Task: estimate the ML-r2SCAN+rVV10 result for Sr12Sb3Te2SeN3 in P-1.
Answer: elastic constant (C12) 23 GPa

Q: What does ML-r²SCAN give for Fe4CrRh in P4/mmm, no. 123?
A: The elastic constant (C12) is 135 GPa.

Task: estimate the ML-r2SCAN+rVV10 result for P2MoTe6 in Pm-3m, no. 221.
Answer: elastic constant (C12) 35 GPa

Task: estimate the ML-r²SCAN result for La6As3P2S in C2/m, no. 12.
Answer: elastic constant (C12) 32 GPa